ML-r2SCAN+SOC predicts that PbSb6S10 (R-3m) has a conduction band spin splitting parameter αc of 0.0000 eV Å.